Neural-network predictions for materials that may not exist (not first-principles results)

At the ML-hybrid DFT (HSE06) level, CaTa2Cu2O7 (space group Ama2) shows a predicted band gap Eg of 2.51 eV. At the ML-hybrid DFT (HSE06) level, Rb3Ce2UTe6 (space group C2/m) shows a predicted band gap Eg of 1.73 eV. According to ML-hybrid DFT (HSE06), Na8SnO6 (space group R-3) has a predicted band gap Eg of 3.43 eV. At the ML-hybrid DFT (HSE06) level, PtFe7W12O48 (space group P1) shows a predicted band gap Eg of 2.37 eV. At the ML-hybrid DFT (HSE06) level, calcium selenate (CaSeO4) (space group I41/amd) shows a predicted band gap Eg of 5.87 eV. At the ML-hybrid DFT (HSE06) level, BiSc2SbTe8 (space group Cmmm) shows a predicted band gap Eg of 0.00 eV. According to ML-hybrid DFT (HSE06), PdZr23O48 (space group C2) has a predicted band gap Eg of 3.12 eV. At the ML-PBE0 level, caesium pertechnetate (CsTcO4) (space group R3) shows a predicted band gap Eg of 6.07 eV.